Estimates, from a fitted model

# ML-estimated bulk modulus K [GPa]; ML-estimated melting temperature [K]
CsFeS₂O₈, 32.6, 1014
Eu₂Mg, 16.1, 910
Na₂TeN₄ (P6̄2m), 21.8, 645
Mo₂Cl₅, 17.2, 633
Ti2BiO5, 124, 1601
SrCuO, 77, 1577
Li₄Cu₀.₉₅Ni₀.₀₅TeO₆, 91, 1269
RhCu₃, 165, 1333